Surrogate-model predictions

| Crystal | Case | Functional | Remark | Result |
|---|---|---|---|---|
| bulk hexagonal BN | single Fe interstitial next to substitutional K on the B site | estimated HSE06 | shallow levels aren't counted | ε(0/-1) above the valence band maximum 2.51 eV |
| monoclinic HfO2 | complex of C occupying one Hf site and As substituting for O at nearest-neighbour separation | surrogate HSE06 | - | pair binding energy (As_O(-1) + C_Hf(-2) → As_O–C_Hf(-3)) 1.85 eV |
| corundum (Al2O3) | Be on the Al sublattice as a nearest neighbour of the F_O substitutional defect | surrogate HSE06 | - | binding energy for Be_Al(-1) + F_O(-1) → Be_Al–F_O(-2) 0.14 eV |
| 4H-SiC | one C atom in place of a host Si atom with a single Cu interstitial as its nearest neighbour | ML-predicted HSE06 | - | fixed-charge binding energy (q = +1) 0.79 eV |
| wurtzite GaN | first-neighbour pair formed by P substituting for N and Ta substituting for Ga | ML-HSE06 | shallow levels aren't counted | +1/0 level, VBM-referenced 2.83 eV |
| silicon | In_Si-Mn_i complex | surrogate HSE06 | - | binding energy with the Fermi level at the valence band's top 1.01 eV |